# Predictions of a model fitted to DFT for possibly hypothetical materials

With ML-HSE, we obtain for orthorhombic Ag$_2$CuSiO$_4$ (Pmn2$_1$, no. 31) an estimated direct gap E$_g$^dir of 2.3 eV. With ML-r2SCAN+U+rVV10, we obtain for orthorhombic Pu$_3$Mn$_2$ZnH$_6$Cl$_{12}$ (Cmmm, no. 65) an estimated direct gap E$_g$^dir of 1.0 eV. With ML-r²SCAN, we obtain for monoclinic ordered Sr$_{0.75}$Ca$_{0.25}$O$_2$ (C2, no. 5) an estimated direct gap E$_g$^dir of 3.7 eV. With ML-HSE, we obtain for Fr2PuO2Cl4 (C2/m) an estimated direct gap E$_g$^dir of 2.8 eV. Calculations on tetragonal Br$_3$ClF$_4$ (I4$_1$md, no. 109) with ML-HSE yield an estimated direct gap E$_g$^dir of 3.2 eV. Calculations on orthorhombic ordered Cs$_{0.75}$Rb$_{0.25}$Au (Pmmm, no. 47) with ML-HSE yield an estimated direct gap E$_g$^dir of 1.5 eV. With ML-GW (G0W0 from r2SCAN), we obtain for orthorhombic CaInGaO$_4$ (calcium indium gallium oxide) (Cmcm, no. 63) an estimated direct gap E$_g$^dir of 4.2 eV. Calculations on monoclinic NaCa$_2$AcS$_4$ (sodium calcium actinium sulfide) (P2/m, no. 10) with ML-HSE yield an estimated direct gap E$_g$^dir of 2.9 eV. Calculations on tetragonal Mg$_2$CdGeO$_4$ (I$\bar{4}$2d, no. 122) with ML-HSE yield an estimated direct gap E$_g$^dir of 2.1 eV. Calculations on orthorhombic SrGa$_3$CuI$_2$O$_{10}$ (Cmcm, no. 63) with ML-HSE yield an estimated direct gap E$_g$^dir of 2.6 eV. With ML-HSE, we obtain for orthorhombic Ba$_3$CrN$_4$ (barium chromium nitride) (Pbca, no. 61) an estimated direct gap E$_g$^dir of 2.5 eV. With ML-r2SCAN+U, we obtain for triclinic AgCdIrBr$_6$ (silver cadmium iridium bromide) (P$\bar{1}$, no. 2) an estimated direct gap E$_g$^dir of 1.8 eV. Calculations on triclinic K$_3$NdY$_2$Se$_6$ (potassium neodymium yttrium selenide) (P$\bar{1}$, no. 2) with ML-HSE (remark: 4f levels left out) yield an estimated direct gap E$_g$^dir of 3.2 eV. Calculations on trigonal Ca$_3$TeS$_2$ (P$\bar{3}$m1, no. 164) with ML-HSEsol yield an estimated direct gap E$_g$^dir of 3.0 eV. Calculations on orthorhombic Rb$_2$Bi(BrO$_3$)$_5$ (Aem2, no. 39) with ML-r2SCANh yield an estimated direct gap E$_g$^dir of 4.8 eV. Calculations on monoclinic SrVTeWO$_7$ (Pm, no. 6) with ML-r2SCAN+U yield an estimated direct gap E$_g$^dir of 1.5 eV. Calculations on Rb2MnMoO6 (P-31c) with ML-r2SCAN+U yield an estimated direct gap E$_g$^dir of 2.6 eV. Calculations on trigonal CsUTlFe$_3$Cl$_{14}$ (P$\bar{3}$m1, no. 164) with ML-HSE yield an estimated direct gap E$_g$^dir of 1.9 eV. Calculations on triclinic C$_{13}$H$_{21}$Cl$_2$FN$_2$Cr (P$\bar{1}$, no. 2) with ML-r2SCAN+rVV10 yield an estimated direct gap E$_g$^dir of 2.2 eV. With ML-HSE, we obtain for tetragonal Ca$_4$YAsS$_4$ (P4/nmm, no. 129) an estimated direct gap E$_g$^dir of 0.9 eV. With ML-HSE, we obtain for TiMnTeO6 (P-31c) an estimated direct gap E$_g$^dir of 3.0 eV. With ML-r²SCAN, we obtain for Ba2GaNbO6 (R-3m) an estimated direct gap E$_g$^dir of 3.5 eV. Calculations on orthorhombic SrPtAs$_2$S$_5$ (Pmmn, no. 59) with ML-r²SCAN yield an estimated direct gap E$_g$^dir of 1.2 eV. With ML-HSE, we obtain for orthorhombic ordered Cs$_{0.2}$K$_{0.8}$Br (Immm, no. 71) an estimated direct gap E$_g$^dir of 5.5 eV. With ML-r2SCAN+U, we obtain for triclinic NaRb$_3$WO$_5$ (sodium rubidium tungsten oxide) (P$\bar{1}$, no. 2) an estimated direct gap E$_g$^dir of 4.0 eV. With ML-HSE, we obtain for monoclinic Cs$_3$Na$_3$La$_6$Hf$_2$Se$_{16}$ (Pc, no. 7) an estimated direct gap E$_g$^dir of 2.4 eV. With ML-r2SCAN+rVV10, we obtain for trigonal Rb$_3$KBe$_2$Cl$_8$ (rubidium potassium beryllium chloride) (P$\bar{3}$m1, no. 164) an estimated direct gap E$_g$^dir of 6.0 eV. Calculations on cubic Ag$_3$InZrTe$_4$ (silver indium zirconium telluride) (P$\bar{4}$3m, no. 215) with ML-r2SCAN+rVV10 yield an estimated direct gap E$_g$^dir of 1.8 eV. Calculations on BaSr6TcF21 (P-1) with ML-r²SCAN yield an estimated direct gap E$_g$^dir of 1.2 eV. With ML-r²SCAN, we obtain for rhombohedral GeTa(PO$_4$)$_3$ (R3c, no. 161) an estimated direct gap E$_g$^dir of 4.4 eV. With ML-r2SCAN+rVV10, we obtain for orthorhombic Al$_2$Zn$_3$BiAs$_2$N$_8$ (Pna2$_1$, no. 33) an estimated direct gap E$_g$^dir of 0.7 eV. Calculations on hexagonal KNpS$_2$ (potassium neptunium sulfide) (P6$_3$/mmc, no. 194) with ML-HSE yield an estimated direct gap E$_g$^dir of 1.5 eV.